ScTiIn2 [Cmcm]
functional: ML-r2SCAN meta-GGA
optical dielectric constant (real part, 633 nm): 3.1